Estimates, from a fitted model

For each compound: ML-estimated atomic volume Ω [Å³]; ML-estimated shear modulus μ [GPa]; ML-estimated melting point [K]; ML-estimated thermal conductivity [W/(m K)]; ML-estimated maximum zone-centre phonon frequency [THz]
LiAlAsO4(OH) | 9.56 62 1220 3.82 53.0
NiAs3 | 17.59 54 1014 16.2 8.75
Ge5H6F4S2Br10 | 23.3 5.1 322 0.71 51.4
SnAgKF6 (Pna21, no. 33) | 15.85 14 808 0.97 17.5
Sn4Mn4Sm3 | 22.5 38 1486 2.17 6.16
CoH2Pb3OF9 | 13.58 19 790 0.79 43.7
Ca4BiB3O10 | 12.68 38 1548 1.72 38.3
Gd0.97Li0.03Ga2 | 21.3 50 1625 13.2 8.05
PrSi2Ir | 18.46 57 2024 19.3 11.7
SnFe2Sb2O6F2 | 14.21 32 1149 1.48 23.4
SnZnSr3O6 (R-3c, no. 167) | 13.95 57 1939 1.60 19.6
Mg1.49Co1.51O4 | 9.74 77 1717 6.7 20.1
Cu(BF4)F | 12.07 16 646 2.74 34.4
CaP0.01As1.99Ir3 | 16.98 66 1699 7.0 8.96
CuBaGe | 26.3 22 1167 5.7 6.35
Hg2S | 24.1 11 647 0.85 8.70
CoYAs2 | 18.06 53 1630 9.8 7.74
Sr0.1Ba1.9Ta2O7 (Cmcm, no. 63) | 14.57 65 1912 1.54 25.7
HoMoH3C5WO8 (P-1, no. 2) | 13.20 20 950 3.08 78.5
Mo2Sr3Se7 | 25.7 21 1404 0.96 9.21
Bi2Tl4Te5 | 34.0 14 796 0.64 3.84
ZnSrSi2O6 | 11.88 58 1567 2.88 32.2
Sc5.64Ce0.36Ir7Al16 | 16.10 76 1851 5.4 12.8
As4InK3Sr3 (P63mc, no. 186) | 31.6 17 1314 1.03 6.53